# Learned estimates of DFT results for materials that may not exist (not simulated directly)

Task: estimate the ML-HSE06 with spin–orbit coupling result for Cu9SbTh2S12 (space group I-42m).
Answer: effective mass of holes 1.41 m0